BaZr on amorphous ZrO2 / ML-r2SCAN (remark: a learned potential made the glass; this method failed a lab check) / effective work function: 3.6 eV
crystalline CrMo on amorphous Al2O3 / ML-r2SCAN (remark: a learned potential made the glass; this method failed a lab check) / effective work function: 4.1 eV
OsCo on amorphous ZrO2 / ML-r2SCAN (remark: a learned potential made the glass; this method failed a lab check) / effective work function: 4.5 eV
largely disordered Pb₃Fe/Al₂O₃ interface, with 2 interfacial O atoms per nm² / ML-r2SCAN (remark: a learned potential made the glass; this method failed a lab check) / effective work function: 4.5 eV
NiTa/Al₂O₃ interface, with 7 interfacial O atoms per nm² / ML-r2SCAN (remark: a learned potential made the glass; this method failed a lab check) / effective work function: 4.5 eV
crystalline V₃HfN₄/Al₂O₃ interface / ML-r2SCAN (remark: a learned potential made the glass; this method failed a lab check) / effective work function: 3.5 eV
Ti₃Nb/Al₂O₃ interface, with 4.5 interfacial O atoms per nm² / ML-r2SCAN (remark: a learned potential made the glass; this method failed a lab check) / effective work function: 3.8 eV
GaW/HfO₂ interface / ML-r2SCAN (remark: a learned potential made the glass; this method failed a lab check) / effective work function: 3.9 eV